Approximate values from a learned model for materials that may not exist (not simulated directly)

KTa₀.₅Sb₀.₅O₃/KTaO₃, coherently strained to (001)-oriented KTaO₃; an ML model of a dielectric-dependent hybrid+SOC (remark: this method failed a lab check); band offset VBM(first layer) − VBM(second layer) -0.30 eV
NaSbO₃/KTaO₃, coherently strained to (001)-oriented SrZrO₃; an ML model of a dielectric-dependent hybrid+SOC (remark: this method failed a lab check); band offset VBM(first layer) − VBM(second layer) -0.30 eV
K₀.₅Na₀.₅TaO₃/Ba₀.₅Ca₀.₅TiO₃, coherently strained to (001)-oriented NaSbO₃; an ML model of a dielectric-dependent hybrid+SOC (remark: this method failed a lab check); band offset VBM(first layer) − VBM(second layer) -0.50 eV
PbTiO3/LaAlO3 on Ba0.5Sr0.5ZrO3(001); an ML model of a dielectric-dependent hybrid+SOC (remark: this method failed a lab check); band offset VBM(first layer) − VBM(second layer) 0.89 eV
AgTaO₃/BaSn₀.₂₅Ge₀.₇₅O₃, coherently strained to (001)-oriented PbSnO₃; an ML model of a dielectric-dependent hybrid+SOC (remark: this method failed a lab check); band offset VBM(first layer) − VBM(second layer) 0.35 eV
β-Al₀.₇₅In₀.₂₅GaO₃/β-(Al₀.₇₅Ga₀.₂₅)₂O₃, coherently strained to (001)-oriented β-AlIn₀.₂₅Ga₀.₇₅O₃; an ML model of a dielectric-dependent hybrid+SOC (remark: this method failed a lab check); band offset VBM(first layer) − VBM(second layer) 0.27 eV
β-Al0.25In0.5Ga1.25O3/β-Al1.5Ga0.5O3 on β-Al0.25Ga1.75O3(−201); an ML model of a dielectric-dependent hybrid+SOC (remark: this method failed a lab check); band offset VBM(first layer) − VBM(second layer) 0.76 eV
β-Al₁.₂₅In₀.₂₅Ga₀.₅O₃/β-(Al₀.₆₂₅Ga₀.₃₇₅)₂O₃, coherently strained to (001)-oriented β-Al₀.₇₅Ga₁.₂₅O₃; an ML model of a dielectric-dependent hybrid+SOC (remark: this method failed a lab check); band offset VBM(first layer) − VBM(second layer) 0.04 eV
β-Al0.75In0.5Ga0.75O3/β-Al1.25In0.5Ga0.25O3 on β-AlIn0.25Ga0.75O3(001); an ML model of a dielectric-dependent hybrid+SOC (remark: this method failed a lab check); band offset VBM(first layer) − VBM(second layer) 0.22 eV
BiAl0.25Sc0.75O3/SrZr0.5Ti0.5O3 on KTaO3(001); an ML model of a dielectric-dependent hybrid+SOC (remark: this method failed a lab check); band offset VBM(first layer) − VBM(second layer) 1.05 eV
PbTiO₃/K₀.₅Ag₀.₅Ta₀.₅Nb₀.₅O₃, coherently strained to (001)-oriented SrTiO₃; an ML model of a dielectric-dependent hybrid+SOC (remark: this method failed a lab check); band offset VBM(first layer) − VBM(second layer) 0.77 eV
β-(Al₀.₆₂₅Ga₀.₃₇₅)₂O₃/β-Al₀.₂₅In₀.₅Ga₁.₂₅O₃, coherently strained to (001)-oriented β-Al₀.₅Ga₁.₅O₃; an ML model of a dielectric-dependent hybrid+SOC (remark: this method failed a lab check); band offset VBM(first layer) − VBM(second layer) -0.46 eV
KTa₀.₂₅Nb₀.₇₅O₃/BaSn₀.₇₅Ge₀.₂₅O₃, coherently strained to (001)-oriented BaTiO₃; an ML model of a dielectric-dependent hybrid+SOC (remark: this method failed a lab check); band offset VBM(first layer) − VBM(second layer) 0.24 eV
K₀.₅Ag₀.₅NbO₃/PbHf₀.₂₅Ti₀.₇₅O₃, coherently strained to (001)-oriented PbTiO₃; an ML model of a dielectric-dependent hybrid+SOC (remark: this method failed a lab check); band offset VBM(first layer) − VBM(second layer) -0.59 eV
LaAlO₃/NaNbO₃, coherently strained to (001)-oriented SrTiO₃; an ML model of a dielectric-dependent hybrid+SOC (remark: this method failed a lab check); band offset VBM(first layer) − VBM(second layer) 0.10 eV
LaScO₃/Ba₀.₅Ca₀.₅SnO₃, coherently strained to (001)-oriented BiInO₃; an ML model of a dielectric-dependent hybrid+SOC (remark: this method failed a lab check); band offset VBM(first layer) − VBM(second layer) 0.66 eV
SrHf₀.₅Ti₀.₅O₃/PbHfO₃, coherently strained to (001)-oriented SrSn₀.₅Ti₀.₅O₃; an ML model of a dielectric-dependent hybrid+SOC (remark: this method failed a lab check); band offset VBM(first layer) − VBM(second layer) -1.06 eV
LaScO3/Sr0.5Pb0.5Zr0.75Sn0.25O3 on BaSnO3(001); an ML model of a dielectric-dependent hybrid+SOC (remark: this method failed a lab check); band offset VBM(first layer) − VBM(second layer) -0.61 eV
KTa0.25Sb0.75O3/LaAl0.25Lu0.75O3 on La0.5Y0.5Al0.5Lu0.5O3(001); an ML model of a dielectric-dependent hybrid+SOC (remark: this method failed a lab check); band offset VBM(first layer) − VBM(second layer) -1.14 eV
SrZr0.75Hf0.25O3/KNbO3 on SrTiO3(001); an ML model of a dielectric-dependent hybrid+SOC (remark: this method failed a lab check); band offset VBM(first layer) − VBM(second layer) -0.30 eV
NaNbO₃/KTa₀.₅Nb₀.₅O₃, coherently strained to (001)-oriented SrTiO₃; an ML model of a dielectric-dependent hybrid+SOC (remark: this method failed a lab check); band offset VBM(first layer) − VBM(second layer) -0.01 eV
BiInO₃/Ca₀.₅Pb₀.₅Hf₀.₅Ti₀.₅O₃, coherently strained to (001)-oriented KTaO₃; an ML model of a dielectric-dependent hybrid+SOC (remark: this method failed a lab check); band offset VBM(first layer) − VBM(second layer) -0.28 eV
PbTiO3/Sr0.5Ca0.5SnO3 on KTa0.5Sb0.5O3(001); an ML model of a dielectric-dependent hybrid+SOC (remark: this method failed a lab check); band offset VBM(first layer) − VBM(second layer) 1.90 eV
β-(Al₀.₁₂₅Ga₀.₈₇₅)₂O₃/β-Al₁.₂₅In₀.₂₅Ga₀.₅O₃, coherently strained to (001)-oriented β-Al₁.₂₅In₀.₂₅Ga₀.₅O₃; an ML model of a dielectric-dependent hybrid+SOC (remark: this method failed a lab check); band offset VBM(first layer) − VBM(second layer) 0.20 eV
Ba₀.₅Pb₀.₅SnO₃/BaTiO₃, coherently strained to (001)-oriented LaAl₀.₂₅Sc₀.₇₅O₃; an ML model of a dielectric-dependent hybrid+SOC (remark: this method failed a lab check); band offset VBM(first layer) − VBM(second layer) -0.21 eV
SrSnO₃/CaHfO₃, coherently strained to (001)-oriented SrTiO₃; an ML model of a dielectric-dependent hybrid+SOC (remark: this method failed a lab check); band offset VBM(first layer) − VBM(second layer) -0.42 eV
β-Ga₂O₃/β-AlIn₀.₂₅Ga₀.₇₅O₃, coherently strained to (010)-oriented β-Al₀.₅Ga₁.₅O₃; an ML model of a dielectric-dependent hybrid+SOC (remark: this method failed a lab check); band offset VBM(first layer) − VBM(second layer) 0.06 eV
KNb0.5Sb0.5O3/BaZr0.25Ti0.75O3 on BaTiO3(001); an ML model of a dielectric-dependent hybrid+SOC (remark: this method failed a lab check); band offset VBM(first layer) − VBM(second layer) -0.34 eV
BiAl₀.₅Sc₀.₅O₃/Ca₀.₅Pb₀.₅Hf₀.₅Ge₀.₅O₃, coherently strained to (001)-oriented GdScO₃; an ML model of a dielectric-dependent hybrid+SOC (remark: this method failed a lab check); band offset VBM(first layer) − VBM(second layer) -0.38 eV
β-AlGaO₃/β-Al₀.₅In₀.₂₅Ga₁.₂₅O₃, coherently strained to (010)-oriented β-Al₀.₂₅In₀.₅Ga₁.₂₅O₃; an ML model of a dielectric-dependent hybrid+SOC (remark: this method failed a lab check); band offset VBM(first layer) − VBM(second layer) -0.08 eV
β-AlIn₀.₂₅Ga₀.₇₅O₃/β-Al₁.₂₅In₀.₂₅Ga₀.₅O₃, coherently strained to (001)-oriented β-Al₀.₅Ga₁.₅O₃; an ML model of a dielectric-dependent hybrid+SOC (remark: this method failed a lab check); band offset VBM(first layer) − VBM(second layer) 0.09 eV
La₀.₅Y₀.₅Al₀.₇₅Sc₀.₂₅O₃/SrTiO₃, coherently strained to (001)-oriented AgTaO₃; an ML model of a dielectric-dependent hybrid+SOC (remark: this method failed a lab check); band offset VBM(first layer) − VBM(second layer) -0.37 eV